Approximate values: calculated results with some random noise added.

With the approximate dielectric-dependent hybrid + SOC functional, the conduction-band offset (Sr$_{0.5}$Ca$_{0.5}$Zr$_{0.5}$Ti$_{0.5}$O$_{3}$ minus Y$_{0.5}$Bi$_{0.5}$ScO$_{3}$) for the interface of Y$_{0.5}$Bi$_{0.5}$ScO$_{3}$ with Sr$_{0.5}$Ca$_{0.5}$Zr$_{0.5}$Ti$_{0.5}$O$_{3}$ grown on Sr$_{0.5}$Ca$_{0.5}$Zr$_{0.5}$Ti$_{0.5}$O$_{3}$(001) (remark: this method failed a lab check: barrier for electrons) works out to about -0.6 eV.
Going by approximate HSE06 + SOC, the conduction-band offset (In$_{0.3125}$Al$_{0.125}$Ga$_{0.5625}$As minus InP) for InP/In0.3125Al0.125Ga0.5625As on InP(110) should be -0.4 eV.
For the conduction-band offset (In$_{0.0625}$Al$_{0.0625}$Ga$_{0.875}$Sb minus GaSb) for GaSb/In0.0625Al0.0625Ga0.875Sb on InAs(110), the approximate HSE06 + SOC value is -0.1 eV.
Next is In0.5625Al0.25Ga0.1875As/InP on InP(110), where approximate HSE06 + SOC puts the conduction-band offset (InP minus In$_{0.5625}$Al$_{0.25}$Ga$_{0.1875}$As) at about 0.17 eV.
For a system consisting of the interface of AlGaAs (Al fraction 0.5) with In$_{0.125}$Al$_{0.6875}$Ga$_{0.1875}$As$_{0.375}$P$_{0.625}$ grown on Al$_{0.5}$Ga$_{0.5}$As(110), the approximate HSE06 + SOC conduction-band offset (In$_{0.125}$Al$_{0.6875}$Ga$_{0.1875}$As$_{0.375}$P$_{0.625}$ minus Al$_{0.5}$Ga$_{0.5}$As) is about -0.3 eV.
Our approximate HSE06 + SOC estimate of the conduction-band offset (MgSe$_{0.8125}$Te$_{0.1875}$ minus CdS$_{0.75}$Te$_{0.25}$) for CdS0.75Te0.25/MgSe0.8125Te0.1875 on ZnTe(001) is about 1.02 eV.
For a system consisting of the interface of SiGe (Ge fraction 0.875) with Si$_{0.25}$Ge$_{0.71875}$Sn$_{0.03125}$ grown on Ge(001), the approximate HSE06 + SOC conduction-band offset (Si$_{0.25}$Ge$_{0.71875}$Sn$_{0.03125}$ minus Si$_{0.125}$Ge$_{0.875}$) is -0.31 eV.
Here the conduction-band offset (In$_{0.5}$Ga$_{0.5}$As minus In$_{0.9375}$Al$_{0.0625}$P) for the interface of InAlP (In fraction 0.9375) with InGaAs (In fraction 0.5) grown on InP(001) is given by approximate HSE06 + SOC as about -0.4 eV.
The approximate HSE06 + SOC number for the conduction-band offset (Al$_{0.5625}$Ga$_{0.4375}$As$_{0.5}$P$_{0.5}$ minus In$_{0.5}$Al$_{0.5}$P) of In0.5Al0.5P/Al0.5625Ga0.4375As0.5P0.5 on GaAs(001) is about -0.2 eV.
Approximate dielectric-dependent hybrid + SOC conduction-band offset (SrSnO$_{3}$ minus Ba$_{0.5}$Sr$_{0.5}$HfO$_{3}$) for the interface of Ba$_{0.5}$Sr$_{0.5}$HfO$_{3}$ with SrSnO$_{3}$ grown on SrSnO$_{3}$(001) (remark: this method failed a lab check: barrier for electrons): about -2.15 eV.
